Surrogate-model predictions

Within surrogate HSE06, the Hf_Ga-Hf_Ga pair in β-Ga2O3 is found to have a binding energy (positive if they attract) (between neutral defects) of -0.32 eV.
Within surrogate HSE06, a Co atom at an interstitial site paired with a Cu atom at an interstitial site in diamond is found to have an equilibrium binding energy at the valence band's top of -0.77 eV.
F occupying one O site in the first coordination shell of the Lu-on-Hf substitution in o-HfO2 [Pca21] was studied in ML-predicted HSE06, where its stabilization energy of the pair in F_O(+1) + Lu_Hf(-1) → F_O–Lu_Hf(0) equals 0.42 eV.
A nearest-neighbor pair of yttrium replacing a gallium atom and silicon substituting for gallium in hexagonal GaN was studied in ML-predicted HSE06, where its binding energy (positive if they attract) (Si_Ga(+1) + Y_Ga(0) → Si_Ga–Y_Ga(+1)) equals 0.14 eV.
Within ML-estimated HSE06, a nearest-neighbor pair of a Zn atom occupying a Si site and Be replacing a Si atom in c-Si is found to have an energy released by the reaction Be_Si(-2) + Zn_Si(+1) + h⁺ → Be_Si–Zn_Si(0) of 1.5 eV.
Within ML-estimated HSE06, the S_O-H_i complex in monoclinic ZrO2 [P21/c] is found to have a pair binding energy (S_O(+6) + H_i(+1) → S_O–H_i(+7)) of -0.68 eV.
The 1NN complex of one Mo atom in place of a host Ga atom with Y occupying one Ga site in zinc-blende GaAs was studied in ML-estimated HSE06, where its Fermi-level-dependent binding energy at mid-gap equals 0.11 eV.
Within surrogate HSE06, C on N's site next to Ca on B's site in h-BN [P63/mmc] is found to have a binding energy of the +3 complex of 2.27 eV.